# ML estimates for materials that may not exist

When the (121) surface of orthorhombic AuSb2 (gold antimonide) (Pnnm, No. 58) is calculated with ML-r²SCAN, the surface energy is 0.45 J/m². We ran ML-HSE06 on hexagonal TaOCl3 (P63/m, No. 176) and found that its estimated band gap is 4.39 eV. We ran ML-r²SCAN on monoclinic CaCoN3 (calcium cobalt nitride) (C2/m, No. 12) (300 K) and found that its isotopically pure lattice thermal conductivity is 2.94 W/(m K). We ran ML-r2SCAN with HSE06 band edges on the point defect V_O in triclinic Th3ZrO8 (thorium zirconium oxide) (P-1, No. 2) (remark: further charges may be stable) and found that its transition level above valence band (+1/0) is 4.35 eV. We ran ML-r2SCAN+D4 on Ta2MoSe4S2 (Immm) and found that its bulk modulus is 44.8 GPa. When amorphous Mg0.75Ta0.25O1.38 is calculated with ML-r2SCAN with HSE06's shift (remark: a learned potential made the glass; this method failed a lab check), the estimated Tauc gap is 5.04 eV. We ran ML-r2SCAN with HSE06 band edges on the CoSi/GaN(10-10) metal-semiconductor junction (remark: this method failed a lab check) and found that its electron barrier is 0.82 eV. We ran ML-r²SCAN on the (310) surface of Y2CdSe4 (Fd-3m) and found that its surface energy is 0.64 J/m². When hexagonal Ru(10-10) on orthorhombic Mg2SiO4(100), fit 2 is calculated with ML-r2SCAN+rVV10 with HSE06 band edges (remark: this method failed a lab check), the electron barrier is 3.14 eV. We ran ML-r2SCAN+rVV10 on fcc Rh(111) on top of stannite Ag2ZnSnS4(001) (remark: this method failed a lab check) and found that its work of separation is 1.68 J/m². We ran an ML model of a learned potential on amorphous silicon aluminum oxynitride (Si0.59Al0.41O1.113N0.455) and found that its density is 2.71 g/cm³. When tetragonal VNi3Ga2 intermetallic (P4/mmm, No. 123) is calculated with ML-r²SCAN, the estimated band gap is 0.00 eV. When trigonal ScCrSO6 (P-31c, No. 163) is calculated with ML-r²SCAN, the bulk modulus is 202 GPa. We ran ML-r²SCAN on tetragonal HfRhPtAl2 intermetallic (P4/nmm, No. 129) and found that its bulk modulus is 176 GPa. We ran ML-r²SCAN on tetragonal NbV2Pt intermetallic (P42/mmc, No. 131) and found that its estimated band gap is 0.00 eV. We ran ML-r2SCAN+rVV10 with HSE06 band edges on MAX-phase Ti2AlN(0001) on sillenite Bi12SiO20(110), fit 2 (remark: this method failed a lab check) and found that its electron barrier is 1.42 eV. When the (11-1) surface of monoclinic Mn2FeN3 (manganese iron nitride) (C2/c, No. 15) is calculated with ML-r²SCAN, the work function is 4.29 eV. When monoclinic C12H13NO2 (P21, No. 4) is calculated with ML-r2SCAN+rVV10, the shear modulus is 5.5 GPa. We ran ML-r²SCAN on triclinic SrCa2Cu3C6O18 (P-1, No. 2) (remark: without LO-TO splitting) and found that its top optical phonon is 1604 cm⁻¹. When rhombohedral Mg2B2N (R-3m, No. 166) is calculated with ML-r²SCAN, the estimated band gap is 0.00 eV. When cubic Sr2CoTaO6 (strontium cobalt tantalum oxide) (Fm-3m, No. 225) is calculated with ML-GGA-PBEsol, the shear modulus is 113 GPa. We ran ML-r²SCAN on orthorhombic W2Si3O12 (Pmn21, No. 31) and found that its estimated band gap is 3.31 eV. We ran ML-r²SCAN on Al2O3 covered by Sc3V (remark: a learned potential made the glass) and found that its unrelaxed work of separation is 4.37 J/m². We ran ML-r2SCAN+rVV10 on the (10-12) surface of LaZnPb (P-3m1) and found that its surface energy is 0.98 J/m².